Na3Au2Sn in Fd-3m
functional: ML-DFT (r2SCAN)
plasma frequency: 3.07 eV

monoclinic Sr$_2$CaBiS$_6$ in C2/m
functional: ML-DFT (r2SCAN)
plasma frequency: 1.40 eV

orthorhombic BiCu$_6$Se$_6$ in Pnma
functional: ML-DFT (r2SCAN)
plasma frequency: 1.95 eV

monoclinic Sc$_2$AgTa$_2$ in Pm
functional: ML-DFT (r2SCAN)
plasma frequency: 2.96 eV

monoclinic CaFeRuP$_2$ in C2/m
functional: ML-DFT (r2SCAN)
plasma frequency: 1.97 eV

hexagonal In$_2$NiGa in P6$_3$/mmc
functional: ML-DFT (r2SCAN)
plasma frequency: 5.83 eV

LiBe6B2N8 in P4/mnc
functional: ML-r2SCAN, from the Fermi surface
mean plasma frequency: 2.54 eV

tetragonal ZrTi$_3$Fe$_4$ in P4/mmm
functional: ML-DFT (r2SCAN)
plasma frequency: 4.21 eV